Estimates, from a fitted model

ML-estimated melting point [kelvin]:
Ho26In9Ni8, 1200
MoBr4O, 440
BeFe, 1800
Br22K14MgMn3, 790
NiSiO3, 1800
Yb2MgGeAs2P2, 1400
Ti2Rh, 1800
Ce26Ru8In9, 1100
orthorhombic MoCl6 [Pnma, orthorhombic], 390
FePd7, 1600
Cr3Te5, 1200
K3LaF6, 1200
Ru2Br3Cl4, 480
Ba2CaTe3, 1800
Gd12GeO20, 2300
SmMn12, 1500
Zr2CrCl11, 680
LiCa2Si3HO9 [P-1], 1400
CsFe3, 1100
O2Rh2S, 1600
EuFe2O4, 1700
AsBr3O, 330
Bi2CBr9, 460
Lu4SBr10, 1100
MgMn3O7, 1600
CdP, 1000
NaAu3, 1100
Al2Ce2I, 1600
Mn13Pt, 1600
KSCO, 610
TeMo2As6, 1400
MgGaH5, 460